the strontium barium chloride Sr0.2Ba0.8Cl2 -> ML-estimated high-frequency dielectric constant: 2.8
For the lead tin telluride Pb0.3Sn0.7Te: ML-estimated high-frequency permittivity ≈ 44.4